Estimated by a model fitted to DFT

4H-SiC, nearest-neighbor pair of a Ga_Si substitution and substitutional Ca on the C sublattice by ML-predicted HSE06 (remark: shallow levels aren't counted) -> transition level above valence band (0/-1) 1.69 eV
wurtzite aluminium nitride, defect pair of a vanadium interstitial defect and a silicon dopant on an aluminum site by ML-predicted DFT-HSE06 (remark: shallow levels aren't counted) -> (2+/+) CTL above the VBM 3.49 eV
C (Fd-3m), complex of B substituting for C and Li occupying one C site at nearest-neighbour separation by ML-predicted HSE06 -> binding energy of the neutral pair 3.1 eV
cuprite (Cu2O), yttrium at a copper site paired with substitutional yttrium on the copper sublattice by ML-predicted HSE06 -> binding energy of the neutral pair 0.46 eV
o-HfO2 (Pca21), single O vacancy paired with the Fe_i defect at nearest-neighbour distance by surrogate HSE06 -> energy released by the reaction v_O(+1) + Fe_i(0) → v_O–Fe_i(+1) 0.98 eV
GeO2 (P42/mnm), interstitial W [+4], rutile by ML-estimated r2SCAN -> activation energy for migration 2.11 eV
2H-WS2 (P63/mmc), Cl_S-Fe_i pair by ML-HSE06 -> binding energy of the neutral pair 0.32 eV
θ-Al2O3, Cd_Al-C_i complex by estimated HSE06 (remark: shallow levels aren't counted) -> transition level below conduction band (+1/0) 4.2 eV
beta-Si3N4, interstitial Na beside Ti replacing a Si atom by ML-estimated HSE06 -> defect-pair binding energy for Ti_Si(-1) + Na_i(0) → Ti_Si–Na_i(-1) 1.6 eV
wurtzite ZnO (P63mc), substitutional Na on the Zn site as a nearest neighbour of a single C atom replacing O by ML-predicted HSE06 -> energy gain upon C_O(+2) + Na_Zn(-1) → C_O–Na_Zn(+1) 1.57 eV
2H-WSe2, nearest-neighbour pair of an interstitial Cu atom and Ta on the W sublattice by ML-predicted HSE06 -> equilibrium binding energy at the conduction band's bottom 0.34 eV
ZnTe, -2 state of As_Zn + V_Zn complex, zinc-blende by surrogate r2SCAN -> kinetic barrier to long-range diffusion 1.66 eV
bulk 2H-MoS2, nearest-neighbor pair of Zn substituting for Mo and N substituting for S by ML-estimated HSE06 -> fixed-charge binding energy (q = -3) -0.72 eV
α-quartz SiO2, Hf_Si-Zn_Si pair by ML-HSE06 (remark: shallow levels aren't counted) -> E(+1/0) − E_VBM 0.12 eV
zinc-blende CdTe, Se on Te's site next to interstitial Fe by ML-HSE06 (remark: shallow levels aren't counted) -> ε(+2/+1) above the valence band maximum 0.38 eV
diamond-cubic Ge, substitutional nitrogen impurity paired with vanadium in an interstitial position by ML-estimated HSE06 (remark: shallow levels aren't counted) -> (+/0) charge transition level above the VBM 0.25 eV
h-BN, N at a site normally held by B paired with Ga substituting for B at nearest-neighbour distance by ML-HSE06 -> neutral binding energy 0.55 eV
zinc-blende ZnS, one Sc atom in place of a host Zn atom next to Na substituting for Zn by estimated HSE06 -> complex binding energy, Na_Zn(-1) + Sc_Zn(+1) → Na_Zn–Sc_Zn(0) 0.5 eV
HfSiO4 (I41/amd), barium substituting for silicon next to a Cl_O substitution by ML-estimated HSE06 -> binding energy (positive if they attract) (Ba_Si(0) + Cl_O(+1) → Ba_Si–Cl_O(+1)) 1.56 eV
zinc-blende InP, Zn on the In sublattice next to a single Mo atom replacing In by ML-estimated HSE06 -> pair binding energy (Mo_In(+3) + Zn_In(-1) → Mo_In–Zn_In(+2)) 0.76 eV
tetragonal SrTiO3, one As atom in place of a host Sr atom adjacent to the K_Sr substitutional defect by estimated HSE06 -> stabilization energy of the pair in As_Sr(-1) + K_Sr(-1) → As_Sr–K_Sr(-2) 0 eV
silicon, nearest-neighbour configuration of Fe at an interstitial site and a single Ni interstitial by ML-estimated HSE06 (remark: shallow levels aren't counted) -> +1/0 ionization level above the VBM 0.74 eV
HfZrO4 (Pc), Al at a site normally held by Hf and the Sr-on-Hf substitution side by side, an ordered alloy by ML-predicted HSE06 -> binding energy (attraction positive) for Al_Hf(-1) + Sr_Hf(0) → Al_Hf–Sr_Hf(-1) 1.43 eV
monoclinic Ga2O3, Al_Ga-Na_i pair by ML-estimated HSE06 -> charge-conserving binding energy for Al_Ga(0) + Na_i(+1) → Al_Ga–Na_i(+1) 0.03 eV
GaAs (F-43m), tungsten migration by the interstitial mechanism, zinc-blende, charge +2 by ML-predicted r2SCAN -> migration enthalpy 1.3 eV
wurtzite GaN (P63mc), extra, interstitial N atom next to an O atom at an interstitial site by surrogate HSE06 (remark: shallow levels aren't counted) -> +1/0 thermodynamic level (from VBM) 2.13 eV
MgO (Fm-3m), interstitially diffusing C with charge -2, rock-salt by ML-estimated HSE06 -> hopping barrier for long-range diffusion 2.23 eV
A-type La2O3, interstitial Ni next to interstitial Ni by ML-HSE06 (remark: shallow levels aren't counted) -> transition level above valence band (-2/-3) 5.29 eV
CaF2 (Fm-3m), complex of N on the F site and Y replacing a Ca atom by ML-predicted HSE06 (remark: shallow levels aren't counted) -> +2/+1 ionization level above the VBM 2.46 eV
rutile TiO2, interstitial Cu beside Ag on the Ti site by ML-estimated HSE06 (remark: shallow levels aren't counted) -> charge transition level (-1/-2) below the conduction band minimum 1.4 eV
rutile SnO2, +4 state of Mn interstitial by ML-estimated r2SCAN -> activation energy for migration 1.09 eV
zinc-blende BAs, substitutional O on the As site directly beside the As_B substitutional defect by ML-predicted HSE06 -> complex binding energy for total charge +1 2.49 eV